Crystal, Method, Remark, Electron barrier from the first layer into the second [eV]
AgSb0.75Ta0.25O3/PbTi0.75Sn0.25O3 interface grown on AgTa0.75Nb0.25O3(001), an ML model of a dielectric-dependent hybrid + SOC, this method failed a lab check, 0.90
AgTaO3/PbHf0.5Zr0.5O3 interface grown on CaZr0.75Ti0.25O3(001), an ML model of a dielectric-dependent hybrid + SOC, this method failed a lab check, 0.14
β-Ga0.5Al1.5O3/β-Al0.25In0.25Ga1.5O3 interface grown on β-Al0.25In0.25Ga1.5O3(010), an ML model of a dielectric-dependent hybrid + SOC, this method failed a lab check, -1.42
PbSnO3/BiInO3 interface grown on BaSnO3(001), an ML model of a dielectric-dependent hybrid + SOC, this method failed a lab check, 0.70
AgNbO3/Bi0.5Y0.5ScO3 interface grown on PbHf0.75Ti0.25O3(001), an ML model of a dielectric-dependent hybrid + SOC, this method failed a lab check, 1.86
YInO3/PbZr0.25Ti0.75O3 on SrTiO3(001), an ML model of a dielectric-dependent hybrid + SOC, this method failed a lab check, -1.70
β-Ga0.5Al1.5O3/β-AlGaO3 interface grown on β-Al0.25In0.25Ga1.5O3(−201), an ML model of a dielectric-dependent hybrid + SOC, this method failed a lab check, -0.37
KTaO3/LaAlO3 interface grown on LaScO3(001), an ML model of a dielectric-dependent hybrid + SOC, this method failed a lab check, 1.54
β-In0.5Al1.5O3/β-Ga2O3 interface grown on β-Al0.5Ga1.5O3(001), an ML model of a dielectric-dependent hybrid + SOC, this method failed a lab check, -0.77
SrZrO3/Ca0.5Pb0.5Sn0.5Ti0.5O3 interface grown on PbZr0.25Ti0.75O3(001), an ML model of a dielectric-dependent hybrid + SOC, this method failed a lab check, -0.95
KSb0.25Ta0.75O3/AgNbO3 interface grown on SrZr0.75Ti0.25O3(001), an ML model of a dielectric-dependent hybrid + SOC, this method failed a lab check, -0.73
PbSnO3/LaScO3 interface grown on Sr0.5Pb0.5ZrO3(001), an ML model of a dielectric-dependent hybrid + SOC, this method failed a lab check, 2.58